# Neural-network predictions

Task: estimate the ML-HSE06 hybrid DFT result for hexagonal NaCl (P6$_{3}$mc, no. 186).
Answer: predicted band gap 6.27 eV

Q: What does an ML model of a learned potential give for amorphous As73Sc27 oxynitride with 9% N?
A: The density is 3.83 g/cm³.

Task: estimate the ML-r2SCAN meta-GGA result for a-SiO$_{2}$/GdO_x/a-HfO$_{2}$ (10.9×10¹⁴ Gd atoms/cm² in the interlayer) (remark: a learned potential made the glass; this method failed a lab check; the HfO2 is largely crystalline).
Answer: threshold shift -0.446 V

Q: What does ML-r2SCAN+rVV10 with HSE06 band edges give for Im-3m Li(111) on Pnma CaZrO3(010) (remark: this method failed a lab check)?
A: The electron barrier is 0.76 eV.

Task: estimate the ML-r2SCAN+U result for orthorhombic Ti$_{5}$Mn$_{3}$Ni$_{2}$Sn$_{6}$Mo$_{2}$O$_{36}$ (Cmmm, no. 65) (remark: without LO-TO splitting).
Answer: highest zone-center phonon frequency 823 cm⁻¹

Q: What does ML-r2SCAN+rVV10 give for the (110) face of orthorhombic BSCl (Pca2$_{1}$, no. 29)?
A: The surface energy is 0.13 J/m².

Q: What does ML-r2SCAN meta-GGA give for the (100) face of orthorhombic BaNi (Pnma, no. 62)?
A: The work function is 2.08 eV.

Q: What does ML-HSE06+SOC give for Si0.5625Ge0.34375Sn0.09375/Si0.71875Ge0.28125 on Ge(001) (remark: this method failed a lab check)?
A: The electron barrier from the first layer into the second is -0.28 eV.

Q: What does ML-r2SCAN meta-GGA give for Gd on AlN(10-10)?
A: The interface energy is 0.36 J/m².

Task: estimate the ML-r2SCAN meta-GGA result for Mg4Zn2CdCuTe8 (I-42m) (at 300 K).
Answer: isotopically pure lattice thermal conductivity 5.1 W/(m K)

Task: estimate the ML-r2SCAN meta-GGA result for amorphous AlBaSiSrON (24.8 at.% Al, 11.5 at.% Ba, 7.3 at.% Si, 2.3 at.% Sr, 31.4 at.% O and 22.7 at.% N) (remark: a learned potential made the glass).
Answer: static dielectric constant 11.5

Task: estimate the ML-r2SCAN+U result for the (11-20) facet of rhombohedral FeGaF6 (R-3) (from the bulk band edges).
Answer: ionization potential 11.31 eV

Q: What does ML-r2SCAN meta-GGA give for Bi-Cu glass (22 at.% Cu, balance Bi, density 2.324 g/cm³) (remark: a learned potential made the glass)?
A: The static dielectric constant is 26.8.

Q: What does ML-r2SCAN meta-GGA give for orthorhombic Zr$_{4}$Co$_{3}$Ir (Pmmm, no. 47)?
A: The shear modulus is 67 GPa.

Q: What does ML-HSE06 hybrid DFT give for tetragonal Li$_{3}$Al$_{3}$C$_{5}$P$_{8}$S$_{4}$ (I$\bar{4}$, no. 82)?
A: The formation energy is -0.40 eV per atom.

Task: estimate the ML-r2SCAN meta-GGA result for an isolated Ru solute atom in bcc Cr.
Answer: heat of solution from its element 0.41 eV

Task: estimate the ML-DFT (PBEsol) result for Zr5V3Ga4Ge2B9 (P3m1).
Answer: shear modulus 116 GPa

Task: estimate the ML-r2SCAN+rVV10 result for amorphous Si-Zr-O (cation ratio Si:Zr = 68:32) (remark: a learned potential made the glass).
Answer: formation energy -3.15 eV/atom

Q: What does an ML model of a learned potential give for amorphous Si61La26Pm13 oxide?
A: The density is 3.93 g/cm³.

Task: estimate the ML-r2SCAN meta-GGA result for triclinic Sr$_{4}$Al$_{3}$CuSi$_{8}$Ir$_{4}$ (P1, no. 1).
Answer: bulk modulus 105 GPa

Task: estimate the ML-r2SCAN meta-GGA result for cubic LiRuZnSi (F$\bar{4}$3m, no. 216).
Answer: predicted band gap 0.00 eV

Q: What does ML-r2SCAN meta-GGA give for the (001) surface of Sn2ThZrO6 (Pmma)?
A: The ionization potential is 5.19 eV.

Q: What does ML-r2SCAN on a learned potential's paths give for interstitial scandium ($\mathrm{Sc_{i}}$) diffusion in orthorhombic ScCuS (Pnma, no. 62) (ion charge: 1, path: the easiest)?
A: The migration barrier is 1.13 eV.

Q: What does ML-r2SCAN+rVV10 give for the (101) face of triclinic RbNdBr$_{4}$ (P$\bar{1}$, no. 2)?
A: The surface energy is 0.22 J/m².